# Properties predicted by machine learning for materials that may not exist

ML-r²SCAN run on Ru3Sc electrode on a-Al2O3 (remark: a learned potential made the glass) finished: unrelaxed work of separation = 2.92 J/m²
ML-r²SCAN run on crystalline TaTiN2 electrode on a-SiO2 (remark: a learned potential made the glass) finished: unrelaxed work of separation = 0.42 J/m²
ML-r²SCAN run on Sn3Ta electrode on a-ZrO2, with 2 O/nm² at the interface (remark: a learned potential made the glass) finished: unrelaxed work of separation = 1.65 J/m²
ML-r²SCAN run on Be3O on amorphous SiO2 (remark: a learned potential made the glass) finished: unrelaxed work of separation = 1.95 J/m²
ML-r²SCAN run on Hf3Pb on amorphous HfO2 (remark: a learned potential made the glass) finished: unrelaxed work of separation = 2.46 J/m²
ML-r²SCAN run on SrV electrode on a-HfO2, with 7 O/nm² at the interface (remark: a learned potential made the glass) finished: unrelaxed work of separation = 2.85 J/m²
ML-r²SCAN run on Ir3Ti electrode on a-ZrO2, with 4.5 O/nm² at the interface (remark: a learned potential made the glass) finished: unrelaxed work of separation = 3.58 J/m²
ML-r²SCAN run on crystalline Al3Ta electrode on a-Al2O3 (remark: a learned potential made the glass) finished: unrelaxed work of separation = 1.81 J/m²